Estimates, from a fitted model

Columns: ML-estimated formation enthalpy [eV/at.]; ML-estimated volume per atom [Å^3]
Y₀.₄Th₀.₆C₀.₉₉ is -0.57, 18.78
Ce₀.₇Th₀.₃O₂ is -3.92, 13.66
I₄Pa is -1.15, 40.0
ThAg₂F₆ is -2.92, 14.68
ThP₂ is -1.24, 21.5
Rb₂PuAgCl₆ is -2.05, 30.4
Y₂.₉Th₀.₁Fe₅O₁₂ is -2.60, 11.90
PaIn₃ is -0.30, 24.4